Estimated by a model fitted to DFT

Calculations on Re on Si's site next to interstitial vanadium (V, which isn't a vacancy) in beta-Si3N4 (P63/m) with ML-hybrid DFT (HSE06) yield a binding energy (positive if they attract) (Re_Si(0) + vanadium_i(0) → Re_Si–vanadium_i(0)) of 1.96 eV.

Calculations on sulfur diffusing interstitially in bixbyite Sc2O3 (q=0) with estimated DFT (r2SCAN) yield a migration barrier of 1.34 eV.

Calculations on a selenium–oxygen defect pair (Se_{O}–O_{i}) in α-Al2O3 (R-3c, No. 167) with estimated hybrid DFT (HSE06) (remark: shallow levels aren't counted) yield a transition level above valence band (+2/+1) of 1.66 eV.

With ML-estimated hybrid DFT (HSE06), we obtain for a carbon–sodium defect pair (C_{O}–Na_{i}) in monoclinic HfO2 a binding energy (positive if they attract) (C_O(+1) + Na_i(+1) → C_O–Na_i(+2)) of 0 eV.

With ML-estimated DFT (r2SCAN), we obtain for manganese diffusing interstitially in orthorhombic Si2N2O (q=+1) a migration barrier of 0.35 eV.

With estimated hybrid DFT (HSE06), we obtain for B on Zn's site next to interstitial C in zinc-blende ZnSe (F-43m) a binding energy (positive if they attract) (Fermi level at the conduction band's bottom) of 1.69 eV.

Calculations on Re on Si's site next to interstitial O in zinc-blende SiGe (F-43m) (an ordered alloy) with ML-estimated hybrid DFT (HSE06) yield a binding energy (positive if they attract) (Re_Si(+1) + O_i(0) → Re_Si–O_i(+1)) of 0.39 eV.

Calculations on a germanium–cobalt defect pair (Ge_{C}–Co_{i}) in cubic C (Fd-3m, No. 227) with estimated hybrid DFT (HSE06) yield a binding energy (positive if they attract) (Fermi level at the valence band's top) of -0.19 eV.

With estimated hybrid DFT (HSE06), we obtain for Sr on In's site next to interstitial Cu in bixbyite In2O3 (Ia-3) (remark: shallow levels aren't counted) a transition level above valence band (+2/+1) of 0.59 eV.

Calculations on Be on Si's site next to interstitial Ni in diamond cubic Si (Fd-3m) with estimated hybrid DFT (HSE06) (remark: shallow levels aren't counted) yield a transition level below conduction band (-1/-2) of 0.3 eV.

Calculations on V_{Si}-mediated Sn_{Si} diffusion in 3C-SiC (q=+2) with ML-estimated DFT (r2SCAN) yield a migration barrier of 7.23 eV.

Calculations on a tungsten–nitrogen defect pair (W_{La}–N_{i}) in hexagonal La2O3 (P-3m1, No. 164) with ML-hybrid DFT (HSE06) (remark: shallow levels aren't counted) yield a transition level above valence band (+1/0) of 3.27 eV.